Calculated results with some random noise added

| Formula | Space group | Case | Method | Remark | Result |
|---|---|---|---|---|---|
| wurtzite GaN | - | complex of a fluorine atom occupying a nitrogen site and manganese at a gallium site | approximate HSE06 | - | +2/+1 charge-state transition energy above the VBM 0.89 eV |
| wurtzite AlN | - | N vacancy | approximate HSE06 | - | thermodynamic +1/0 level above the valence band 4.31 eV |
| alpha-Al2O3 | R-3c | Ge replacing an Al atom beside C at an Al site | approximate HSE06 | C_Al–Ge_Al(-2) has rearranged away from the named sites; the host may rearrange around C_Al–Ge_Al(-2) | ε(0/-2) referenced to the valence band edge 5.73 eV |
| HfZrO4 | Pc | F on O's site next to W on Hf's site, an ordered alloy | approximate HSE06 | - | ε(+2/+1) above the valence band maximum 3.42 eV |
| α-quartz SiO2 | - | first-neighbour pair formed by a single F interstitial and the H_i defect | approximate HSE06 | - | thermodynamic 0/-2 level above the valence band 6.98 eV |
| monoclinic HfO2 | - | single Sn atom replacing Hf adjacent to Mg at a site normally held by Hf | approximate HSE06 | the host may rearrange around Mg_Hf–Sn_Hf(+2); the host may rearrange around Mg_Hf–Sn_Hf(+1); a lower state of Mg_Hf–Sn_Hf(+1) may be missing | thermodynamic +2/+1 level above the valence band 0.23 eV |
| hexagonal La2O3 | - | N at a site normally held by O adjacent to the V_La defect | approximate HSE06 | the host may rearrange around N_O–v_La(0) | transition level for 0/-3 relative to the VBM 2.88 eV |
| 4H-SiC | - | chlorine at a carbon site | approximate HSE06 | - | transition level for +1/0 relative to the VBM 2.39 eV |